nickel niobium oxide (Ni$_{2}$NbO$_{5}$) (Cc, no. 9), (010) face | ML-r²SCAN+rVV10 | surface energy: 1.44 J/m²